Estimated by a model fitted to DFT

With ML-predicted r²SCAN+rVV10, we obtain for cubic FeNi₃(110) covered by cubic Co(111) a W_sep of 4.25 J/m^2.
With ML-predicted r²SCAN+rVV10, we obtain for cubic BAs(110) covered by cubic Ir(111) (remark: this method failed a lab check: work of separation) a W_sep of 3.34 J/m^2.
With ML-predicted r²SCAN+rVV10, we obtain for hexagonal MoP(101̄1) covered by cubic ZrRu(100) a W_sep of 4.09 J/m^2.
Calculations on orthorhombic KAuO₂(010) covered by hexagonal AlB₂(101̄2) with ML-predicted r²SCAN+rVV10 (remark: this method failed a lab check: work of separation) yield a W_sep of 1.05 J/m^2.